1. HfRhZn11 in #12: ML-r2SCAN reflectance at 650 nm 59.5 %
2. ZrNbB3 in Cmcm: ML-r2SCAN reflectance at 450 nm 48.1 %